Estimated by a model fitted to DFT

Crystal & Method & Remark & Work of separation [J m⁻²] \\
\hline
orthorhombic Pd$_3$S (110)/orthorhombic CuSe$_2$ (010) interface & estimated r2SCAN+rVV10 & - & 1.57 \\
orthorhombic Ag$_3$Sn (001)/tetragonal WB (001) interface & estimated r2SCAN+rVV10 & - & 2.07 \\
cubic Mo (110)/tetragonal AgAlTe$_2$ (110) interface & estimated r2SCAN+rVV10 & this method failed a lab check: work of separation & 2.01 \\
orthorhombic Nb$_2$C (100)/cubic Rh (111) interface & estimated r2SCAN+rVV10 & - & 4.29 \\